To the reader: each result here is what a machine-learned model estimates the named functional would give, not a calculation or measurement. Some random noise has been added.

In the case of Zn at an interstitial site at the interface of AuCu3 on Si(001) (remark: an idealized interface), the interfacial segregation energy from ML-r2SCAN is about -1.4 eV.
For the work of separation for C49-type TiSi2(001) covered first with Mg at an areal density of 8.4 nm^-2 and then with Ag(111) (remark: not checked against measurements), the ML-r2SCAN value is 1.7 J/m².
If you need the pairing energy (isolated neutral defects minus neutral pair, positive if bound) for the first-neighbour pair formed by the Cu-on-Si substitution and Be on the Si sublattice in SiGe, ordered as zinc blende (the real alloy is random), ML-HSE06 gives 0.4 eV.
Q: What is the ML-r2SCAN solute segregation energy (energy with the dopant at its preferred interface site less that with it in the semiconductor) for the Bi_Si substitutional defect sitting between the LaZn film and the Si(001) surface (remark: an idealized interface)? A: -2.59 eV.
The predicted bulk-to-interface segregation energy for the NbPd3/Ge(001) interface with Zr at an interstitial site (remark: an idealized interface), using ML-r2SCAN, is -2.4 eV.
For one Zn atom in place of a host Si atom at the interface between Ta2Si and Si(001) (remark: an idealized interface), ML-r2SCAN gives the segregation energy per atom (most stable interface position minus a position inside the semiconductor) as -2.0 eV.
What does ML-HSE06 give for the binding energy of interstitial Li and one Br atom in place of a host Ge atom on neighbouring sites in SiGe, ordered as zinc blende (the real alloy is random) (remark: all defects neutral)? 1.3 eV.
Going by ML-r2SCAN, the work of adhesion (energy per area to part the interface into relaxed surfaces, leaving the impurity where the energy is lower) for Pd(001)/rock salt-type TiN(001) with 12.6 Cl atoms per square nanometre between film and substrate (remark: not checked against measurements) should be 1.4 J/m².
Evaluating the defect-defect binding energy for a defect pair in crystalline InGaZnO4, with Ga and Zn ordered in rows with Br substituting for O next to an interstitial vanadium atom (remark: all defects neutral) with ML-HSE06 gives -0.62 eV.
The ML-r2SCAN value of the relaxed interfacial work of separation for CaF2(111) (fluorite structure) coated with Pt3Sn(111), with Zr impurities at 4.5e14 cm⁻² at the boundary (remark: not checked against measurements) is 0.8 J/m2.
Within the ML-HSE06 approximation, the neutral complex binding energy for a single Te atom replacing N next to vanadium occupying one Ga site in GaN (P63mc) takes the value about 0.30 eV.
Our ML-r2SCAN+rVV10 estimate of the relaxed interfacial work of separation for the Pt3Sn(111)/Pd-ended PdCoO2(0001) (delafossite structure) interface with 9.0 atoms of F per square nanometre (remark: this method has passed no lab check, and failed one on pairs that react) is 1.96 J/m2.
The ML-r2SCAN+rVV10 relaxed separation energy per unit area for a layer of Ga(010) on a substrate of TiO2(110) (rutile structure) with an amount of P equivalent to 0.56 ML sandwiched between them (remark: this method failed a lab check: a work of adhesion's change between two substrates) is 0.8 J/m2.
According to ML-HSE06, the interstitial trapping energy (energy before capture minus energy after, neutral charge states throughout) for the complex formed when an extra Au atom between lattice sites joins a monovacancy with four Zn substituted in its first shell in Ge equals 4.3 eV.
